Rough figures, taken from calculations and perturbed at random

[approximate r2SCAN] zinc-blende BAs, Cu atom at an interstitial site in charge state +1: activation energy for migration (in all three dimensions) = 1.26 eV